Surrogate-model predictions

P-3m1 Er2O2Se(0001) on I-42d CuAlS2(101) by ML-r2SCAN+rVV10 => work of separation 0.72 J/m^2
hexagonal Ru(0001) on top of hexagonal Na$_{3}$P(0001) by ML-r2SCAN+rVV10 (remark: this method failed a lab check: work of separation) => work of separation 1.44 J/m^2
tetragonal Y$_{2}$BiO$_{2}$(001) on top of cubic TbHg(111) by ML-r2SCAN+rVV10 => work of separation 2.19 J/m^2
Ir(001)/TaC(110) by ML-r2SCAN+rVV10 (remark: this method has passed no lab check, and failed one on pairs that react) => work of separation 5.76 J/m^2